Surrogate-model predictions

formula	symmetry	case	theory	remark	result
cubic Sc2O3	Ia-3	N occupying one O site paired with the Fe_i defect at nearest-neighbour distance	ML-estimated HSE06	shallow levels aren't counted	energy of the +5/+3 transition above the valence band top 0.97 eV
4H-SiC	-	Cl occupying one C site directly beside a single Sc atom replacing Si	ML-predicted HSE06	shallow levels aren't counted	+1/0 charge-state transition energy above the VBM 2.6 eV
zinc-blende InP	-	extra Co atom between lattice sites and interstitial C on neighbouring sites	ML-predicted HSE06	shallow levels aren't counted	E(+2/+1) − E_VBM 0.1 eV
bixbyite Y2O3	-	Mn_Y-Zr_Y pair	estimated HSE06	shallow levels aren't counted	-1/-2 level relative to the VBM 5.52 eV
monoclinic HfO2	-	nearest-neighbour pair of one N atom in an interstitial position and an extra Co atom between lattice sites	ML-predicted HSE06	shallow levels aren't counted	energy of the -2/-3 transition above the valence band top 4.89 eV
HfZrO4	Pc	nearest-neighbor pair of interstitial copper and lanthanum at a zirconium site, an ordered alloy	surrogate HSE06	shallow levels aren't counted	0/-2 thermodynamic level (from VBM) 4.83 eV
wurtzite GaN	P63mc	single Zr atom replacing Ga immediately neighbouring Fe on the Ga sublattice	ML-HSE06	shallow levels aren't counted	ε(+1/0) referenced to the valence band edge 2.13 eV
wurtzite ZnO	-	La_Zn substitution paired with a Sb atom occupying a Zn site	ML-HSE06	shallow levels aren't counted	transition level above valence band (+2/+1) 2.37 eV